Properties predicted by machine learning:

We ran ML-r²SCAN+rVV10 on BaPdAuBi2 (P21/m) and found that its cohesive energy including spin-orbit coupling is 3.60 eV atom⁻¹.
When CaBa11Rh (C2/m) is calculated with ML-r2SCAN, the ħω of the lowest plasmon is 6.0 eV.
We ran ML-r²SCAN+rVV10 on ordered K0.5Na0.5I (R-3m) and found that its energy separation between the two highest valence bands is 0.001 eV.
We ran ML-r2SCAN on LaTiTa3O11 (C2) and found that its energy separation between the two highest valence bands is 0.042 eV.
We ran ML-r²SCAN+rVV10 on Cu2InGaTe4 (I-4) and found that its ab-plane hole mass is 0.46 m0.
When amorphous S0.67Si0.19As0.14 is calculated with ML-r²SCAN+rVV10 (remark: a learned potential made the glass), the mean number of nearest neighbours is 2.5.
When Sc3Rh2Zn3 (P-62m) is calculated with ML-r2SCAN, the ε2^inter(2 eV) is 14.7.
When C13H8Cl3NSe (P-1) is calculated with ML-r²SCAN+rVV10 shifted to the HSE06 gap, the 589 nm refractive index is 2.04.
When Ba2Au6Fe3 (P-62m) is calculated with ML-r2SCAN, the RMS Fermi velocity is 3.45 ×10⁵ m/s.
We ran ML-r²SCAN+rVV10 on amorphous In0.77Mg0.23O1.38 (remark: a learned potential made the glass) and found that its mean cation coordination number is 5.40.
We ran ML-r2SCAN on Y2Mg3Si (Pmm2) and found that its C33 is 99 GPa.
When YTi2Mn3O3 (I4/mmm) is calculated with ML-r2SCAN, the density is 5.65 g cm⁻³.
When SrY2Si2O7F2 (R-3) is calculated with ML-r2SCAN, the r2SCAN Eg w/o SOC is 5.91 eV.
When Ta6Nb3Br2N4 (P21) is calculated with ML-r2SCAN, the ε2^inter(0.75 eV) is 44.4.
We ran ML-r²SCAN+U on the (11-3) surface of Ca2CdWO6 (P21/c) and found that its estimated forbidden gap width at the crystal surface is 2.82 eV.
We ran ML-HSE06 on SrCa2O3 (Cmc21) and found that its cell volume per atom is 17.0 A^3/atom.